Estimates, from a fitted model

Columns: ML-estimated compression modulus [GPa]; ML-estimated Debye temperature [K]; ML-estimated mean atomic volume [Å³ per atom]; ML-estimated melting point [kelvin]; ML-estimated Young's modulus [GPa]
PtSr2LiO4F is 100, 348, 13.0, 1600, 113
Mg0.83Mn0.17Cr2O4 is 200, 624, 10.4, 2500, 195
Tl1.7Cd0.3Mn2O7 is 200, 373, 11.3, 1400, 164
Fe3Ga2Si3O12 is 170, 622, 9.9, 1600, 207
Pt2Sm2Se7 is 65, 220, 23, 1500, 74
N26F16 is 5.4, 162, 14.6, 150, 8.6
Al0.6Ga0.4PO4 is 34, 452, 13.1, 1200, 67
BiLaO3 [Pnma] is 80, 276, 16.4, 1700, 98
Mn0.5Co2.5P2O8 is 100, 498, 11.3, 1300, 117
WCuS4 is 31, 224, 21, 980, 45.7
AlSrRbF6 is 47, 341, 15.1, 1200, 63
ZrB2S5 is 31, 313, 19.4, 1200, 55
CaMgGe2O6 is 110, 519, 11.7, 1700, 154
Mg6W2Si3O16 is 130, 587, 10.7, 1800, 188
Sm1.7Bi0.3Ir2Se7 is 76, 216, 22, 1500, 81
Sr3Al2As4 is 50, 273, 27, 1600, 73
ZrLaF7 is 45, 315, 15.9, 1200, 68
CeGe12Ru4 is 130, 363, 17.0, 1400, 182
NiTiCl6 is 17, 237, 23, 670, 32.5
Ti0.8V0.2 is 110, 294, 16.8, 1600, 91
Tc0.8Al0.2 is 260, 395, 14.3, 2000, 271
Co8BiTa4BrO19 is 140, 387, 12.0, 1700, 142
Hf2Ca2Si3 is 90, 332, 21, 1800, 135
Br4PdRb2 is 12, 131, 37, 740, 16.0
W11Li6O36 is 100, 382, 11.8, 1400, 128
TiH6Ni3O8 is 90, 559, 8.3, 1100, 121
LuCrClO4 [P-1] is 56, 286, 16.3, 1300, 63
CdSiSb2 is 56, 223, 29, 820, 64
Cs6KAl2F13 is 31, 225, 19.8, 1000, 36.0
OsNa2S4 is 24, 208, 22, 830, 31.9
SmNdO3 is 140, 391, 15.2, 2500, 167
Y0.63Zr0.37 is 52, 240, 29, 1600, 65